tetragonal Ba$_2$NiPd$_3$As$_4$ (P$\bar{4}$m2) was studied in ML-r2SCAN, where its predicted bandgap equals 0.00 eV.